Calculated results with some random noise added

gallium phosphide (GaP), oxygen–vacancy complex (O_P–Vac_Ga) by approximate DFT-HSE06 => E(-/0) - E_VBM 0.95 eV
HfSiO4 (space group I41/amd), Si on Hf's site next to Si on Hf's site by approximate DFT-HSE06 => E_CBM - E(2-/0) 3.09 eV
hexagonal BN, magnesium–vacancy complex (Mg_B–Vac_B) by approximate DFT-HSE06 (remark: Mg_B–v_B(-1) has rearranged away from the named sites; Mg_B–v_B(-2) may not be converged; Mg_B–v_B can rearrange into a lower defect) => E_CBM - E(2-/-) 2.29 eV
cubic In2O3, hafnium–molybdenum complex (Hf_In–Mo_In) by approximate DFT-HSE06 => pair binding energy (positive means attraction) for neutral defects 0.13 eV
diamond cubic Si (space group Fd-3m), Ge on Si's site next to interstitial Cu by approximate DFT-HSE06 => E(0/+) - E_VBM 1.11 eV
monoclinic HfO2 (space group P21/c), Nb on Hf's site next to interstitial N by approximate DFT-HSE06 (remark: Nb_Hf–N_i can rearrange into a lower defect; N_i(-3) can rearrange into a lower defect; the host may rearrange around N_i(-3); N_i can rearrange into a lower defect) => pair binding energy (positive means attraction) for (Nb_Hf-N_i)′′′′ from Nb_Hf′ + N_i′′′ -0.21 eV
rock-salt TaC, diffusion of the Ni_Ta-Vac_Ta complex by approximate DFT-r2SCAN => barrier to long-range migration in three dimensions 3.88 eV
rock-salt TiC, diffusion of the Si_Ti-Vac_Ti complex by approximate DFT-r2SCAN (remark: The C atoms round a vacancy of Ti can bond to each other in many ways, of which a search meets only some) => barrier to long-range migration in three dimensions 6.2 eV
monoclinic ZrO2 (space group P21/c), Nb on Zr's site next to Sc on Zr's site by approximate DFT-HSE06 => pair binding energy (positive means attraction) for (Nb_Zr-Sc_Zr)′ from Nb_Zr^× + Sc_Zr′ 0.22 eV
Ge, sulfur–tin complex (S_Ge–Sn_Ge) by approximate DFT-HSE06 => E(0/+) - E_VBM 0.46 eV
gallium antimonide (GaSb), copper diffusing interstitially, charge state +1 by approximate DFT-r2SCAN => barrier to long-range migration in three dimensions 0.16 eV
diamond (C), arsenic–carbon complex (As_C–C_i) by approximate DFT-HSE06 => pair binding energy (positive means attraction) for (As_C-C_i)^× from As_C^• + C_i′ 4.43 eV